# Properties predicted by machine learning for possibly hypothetical materials

[ML-DFT (r2SCAN)] triclinic Ca₃InGa₂H₁₅ (calcium indium gallium hydride) (space group P1̄), (212) surface plane, from the bulk band edges: E_vac − E_VBM = 6.14 eV
[ML-r2SCAN+rVV10] a-W–In–Te (20 at.% W, 2 at.% In and 78 at.% Te) (remark: a learned potential made the glass): formation energy E_f = -0.03 eV atom⁻¹